These calculated values have been blurred a little, so none is exact.

At the approximate r2SCAN level, the change in band offsets (germanium relative to silicon) for O as an interstitial at the interface of Ge on Si(110) (1.59×10¹⁴ per cm²) is about 0.01 eV.
The table lists the approximate HSE06 change in the band discontinuities ΔEv and ΔEc (In0.5Al0.5P minus In0.5Ga0.5P) for In0.5Al0.5P on In0.5Ga0.5P(001) with H incorporated interstitially at the interface (at a coverage of 1.55 × 10¹⁴ atoms cm⁻²) as about 0.00 eV.
Estimated change in the band discontinuities ΔEv and ΔEc (In0.5Ga0.5P minus GaAs) for N in place of As or P at the interface of In0.5Ga0.5P on GaAs(001) (1.56×10¹⁴ per cm²) (approximate r2SCAN): 0.04 eV.
In the approximate r2SCAN description of O as an interstitial at the interface of Si0.75Ge0.25 on Si(001) (1.69×10¹⁴ per cm²) (remark: the alloy is an ordered stand-in; a nearly equal site gives another shift), the band offset shift (Si0.75Ge0.25 − Si) is about 0.1 eV.
Estimated change in the band discontinuities ΔEv and ΔEc (In0.5Al0.5P minus In0.5Ga0.5P) for Fe in place of Al, Ga or In at the interface of In0.5Al0.5P on In0.5Ga0.5P(001) (1.55×10¹⁴ per cm²) (approximate HSE06): about -0.01 eV.
As for the Bi-for-As or Bi-for-P substitution at the heterointerface of In0.5Ga0.5As on (001)-oriented InP (at a coverage of 1.43 × 10¹⁴ atoms cm⁻²), the change in the band discontinuities ΔEv and ΔEc (In0.5Ga0.5As minus InP) with approximate HSE06 comes out at -0.01 eV.
For reference, the approximate HSE06 change in the band discontinuities ΔEv and ΔEc (AlAs minus GaAs) for the Sc-for-Al or Sc-for-Ga substitution at the heterointerface of AlAs on (001)-oriented GaAs (at a coverage of 1.56 × 10¹⁴ atoms cm⁻²) is 0.06 eV.
